Machine-learning estimates, not calculations

Formula	Space group	System	Method	Remark	Result
HfO2	Pca21	Ca on Hf's site next to Mg on Hf's site	surrogate HSE06 hybrid DFT	shallow levels aren't counted	transition level ε(0/2-) measured from the VBM 1.33 eV
3C-SiC	-	complex of an As-for-C substitution and Li in an interstitial position (As_C–Li_i)	ML-HSE06 hybrid DFT	-	association energy (As_C (q = +1) + Li_i (q = +1) -> (As_C-Li_i) (q = +2), positive = bound) -0.27 eV
wurtzite GaN	-	complex of a Mn-for-Ga substitution and vanadium in an interstitial position	ML-estimated HSE06 hybrid DFT	-	association energy (Mn_Ga (q = 0) + vanadium_i (q = +2) -> (Mn_Ga-vanadium_i) (q = +2), positive = bound) 1.61 eV